ML estimates for known or invented materials.

compound	space group	functional	result
CaMnRuPt	Fm-3m	ML-DFT-r2SCAN	abs(P(EF)) 0 %
Y3BiSb2S6	Amm2	ML-DFT-r2SCAN	DOS at EF 0.09 per eV per atom
GeMgFe2O6	R3	ML-r2SCAN+U	ΔEf with SOC -2.0 eV per atom
Ba4Zn3Ag2	C2/m	ML-DFT-r2SCAN	C12 18 GPa